Values estimated by a neural network for known or invented materials (not simulated directly):

[ML-r2SCAN] Ag6CuFe7(3-2-12) surface (space group No. 148): vacuum work function = 4.36 eV
[ML-HSE06] glassy Si0.64Mg0.36OxNy (N/(N+O) = 0.39) (remark: a learned potential made the glass): predicted band gap including tail states = 4.21 eV
[ML-HSE06 with spin–orbit coupling] Si0.25Ge0.75/In0.0625Al0.9375As0.9375P0.0625 on MgS0.9375Te0.0625(110) (remark: this method failed a lab check): conduction band lineup (second layer measured from the first layer) = 0.16 eV
[ML-r²SCAN with HSE06 band edges] α-Mo3Bi2O12, Ta(Mo) (remark: further charges may be stable): ε(+/0) − Ev = 0.71 eV
[ML-r²SCAN+rVV10] Sn2Ga2O5 (space group No. 13) (remark: without LO-TO splitting): highest Γ-point phonon frequency = 760 cm^-1
[an ML model of a dielectric-dependent hybrid with spin–orbit coupling] β-Al1.5In0.5O3/β-Al1.5Ga0.5O3 heterostructure, coherently strained to (−201)-oriented β-Al0.25Ga1.75O3 (remark: this method failed a lab check): valence band lineup (first layer measured from the second layer) = 0.36 eV
[ML-r²SCAN+U and HSE06] PtV2O10I2 (space group No. 14): ion-clamped dielectric constant = 4.97
[ML-r²SCAN+rVV10] amorphous Si77Mg23 oxynitride with 21% N (remark: a learned potential made the glass): mass per unit volume = 2.63 g/cm3
[ML-r2SCAN] SnGaZr6Y4O5 (space group No. 139): predicted band gap Eg = 0.00 eV
[an ML model of the study of adsorption in HSE06+D4 (starting from r²SCAN+rVV10's structures)] V8BaO16(13-3) surface (space group No. 2): energy of adsorption of CO from the D4-corrected HSE06 hybrid functional = -0.86 eV
[ML-r2SCAN] InSr4O5 (space group No. 79): ΔHf = -2.60 eV/atom
[ML-r2SCAN] Fe5VTi2B2 (space group No. 127): plasma frequency = 2.27 eV